# Estimates from a network trained on simulations for real and hypothetical materials (not first-principles results)

Y4AsTe2S (P2/m); ML-r2SCAN+rVV10; ε″ (interband, 1.5 eV): 8
Fr2KV2Cl8 (Fm-3m); ML-r2SCAN+U+rVV10; estimated SOC-corrected band gap: 0.0 eV
Ti2PdAu2 (Cmcm); ML-r²SCAN; interconnect figure of merit ρλ: 21 ×10⁻¹⁶ Ω m²
MnTl3 (Pm-3m); ML-r²SCAN; elastic stiffness constant C11: 59 GPa
F7H6Sb4Zn (C2/c); ML-r2SCAN and r2SCAN+rVV10; maximum polar LO phonon wavenumber: 2595 cm-1
La3In4Zn2 (C2/m); ML-r²SCAN; daylight transmittance of a 10 nm film: 26 %
Sr4MnO6 (R-3c); ML-r2SCAN+U; elastic stiffness constant C33: 227 GPa
Y4Ir7Si6 (Im-3m); ML-r²SCAN; ε″ (interband, 1.5 eV): 8
Li6TiCo3Cu9O3 (Fm-3m); ML-r²SCAN; isochoric specific heat capacity (298 K): 0.53 J/(g K)
Li6Mn2ZnS6 (P-1); ML-r2SCAN+U; modulus of hydrostatic compression: 46 GPa
CaNi3V4O12 (P-1); ML-r2SCAN+U; me* (DOS): 4 m_0
TiV4GeB2 (I4/mcm); ML-r²SCAN; resistivity × MFP, worst axis: 22 ×10⁻¹⁶ Ω m²
K3Nb6Cu7Pd15 (R-3m); ML-r²SCAN; fraction of incident sunlight absorbed by an opaque specimen: 43 %
La4H14I2N2Pd (C2/c); ML-r2SCAN+rVV10 shifted to the HSE06 gap; threshold energy for direct absorption of 1 per micrometer: 3.0 eV
Mg3In2NiSi3 (P-62m); ML-r²SCAN; spectral reflectance R(λ) at 650 nm: 60 %
Ti4VCu3 (P4/mmm); ML-r²SCAN; ε″ (interband, 1.5 eV): 22